crystal  symmetry  system  theory  remark  result
B5CaNa3O10  P-1  -  ML-HSE06 hybrid DFT  -  predicted band gap 6.5 eV
Pt4Rh3V2  C2/m  -  ML-r2SCAN meta-GGA  -  bulk modulus 266 GPa
Ni2B  Pmmm  -  ML-DFT (PBEsol)  -  phonon-limited resistivity at 300 K 10 μΩ cm
Pd2Si/ZnO(10-10) interface  -  -  ML-r²SCAN with HSE06 band edges  this method failed a lab check  electron barrier 0.0 eV
rhombohedral RbLaSe2(0001)/rhombohedral Tl2O(0001) heterointerface  -  -  ML-r²SCAN+rVV10 with HSE06 band edges  -  valence offset (film less substrate) 1.0 eV
SiO2-Y2O3-SrO glass (molar ratio 74.3:19.8:6)  -  -  ML-r2SCAN meta-GGA  a learned potential made the glass  predicted gap with tail states 4.7 eV
C10H10N2NiO8  P2_1/c  -  ML-r²SCAN+rVV10  -  predicted band gap 2.2 eV
AlCu3In2S6  C2  indium-on-copper antisite, in the growth that favours it most  ML-r²SCAN with HSE06 band edges  further charges may be stable  formation energy with Fermi level in mid gap 0.9 eV
amorphous Si59Al27Y14 oxynitride with 23% N  -  -  an ML model of a learned potential  -  density 3.0 g/cm³
CrFeO6Ti2  P-1  -  ML-r²SCAN+U  -  formation energy -2.7 eV/atom
CoHfV2  Pmc2_1  (100) facet  ML-r2SCAN meta-GGA  -  surface energy 2.5 J/m2
Sc2SiS  R-3m  (11-20) surface  ML-r²SCAN+rVV10  -  surface energy 1.1 J/m2
SrNb3O7N  Cm  -  ML-r2SCAN meta-GGA  -  bulk modulus 125 GPa
Ba4GaNbS8  P2_1/c  -  ML-r2SCAN meta-GGA  -  formation energy -1.9 eV/atom
Bi3CuO6  Cmc2_1  (112) facet  an ML model of the study of adsorption in HSE06 (starting from r²SCAN's structures)  -  adsorption energy of Cl by HSE06 0.3 eV
BCo4Nb2Pd  P2_12_12  (001) facet  ML-r2SCAN meta-GGA  -  work function 4.5 eV